1. Al2O3 with a Ga3Ir metal gate: ML-r2SCAN (remark: a learned potential made the glass) unrelaxed work of separation 0.8 J/m²
2. TlGaSe2 (C2/c): ML-HSEsol electronic permittivity 7.6
3. ZrO2 with a crystalline Co3In metal gate: ML-r2SCAN (remark: a learned potential made the glass; this method failed a lab check) effective work function 4.2 eV
4. NaFeO(SeO3) (P2_1/c): ML-r2SCAN hole mass 6 m_e
5. Y12Bi3SbO28 (C2/m): ML-r2SCAN electron effective mass 0.8 electron masses
6. Y4Al4O11 (Pm), (11-1) slab: ML-r2SCAN surface energy 1.5 J/m²
7. cubic LiBr(100)/hexagonal CdSe(0001)B interface, lattice match 2: ML-r²SCAN+rVV10 with HSE06 band edges valence offset (film less substrate) -1.5 eV
8. bilayer Ta2PdP6: ML-r²SCAN+rVV10 (remark: this method failed a lab check) work of separation 0.44 J/m²
9. Ca2HfNb2Al22 (P-3m1): ML-r2SCAN plasma frequency 3.2 eV
10. Pt3In/N-terminated diamond(111) Schottky junction: ML-r²SCAN with HSE06 band edges (remark: this method failed a lab check) electron barrier 0.9 eV
11. C4H14Br4N2Pd (P2_1/c): ML-r²SCAN+rVV10 estimated band gap 1.3 eV
12. TaSe2/1L-Bi2Te3 junction: ML-r²SCAN+rVV10 with HSE06 band edges (remark: this method failed a lab check) electron barrier 0.3 eV
13. Al2MoO6 (P4_2/mnm), (110) slab, from the bulk band edges: ML-HSE06 ionization energy 8.5 eV
14. crystalline Nb3YN4 on amorphous HfO2 with 7 O/nm² between them: ML-r2SCAN (remark: a learned potential made the glass; this method failed a lab check) effective work function 4.7 eV
15. GaAlN2 (R3m), F on N's site: an ML model of the study of a defect (r²SCAN, against HSE06's band edges) (remark: further charges may be stable) defect's formation energy in mid-gap, under the growth that favours it 2.2 eV
16. HfGa3/AlSb(001) Schottky junction: ML-r2SCAN interface energy 1.0 J/m²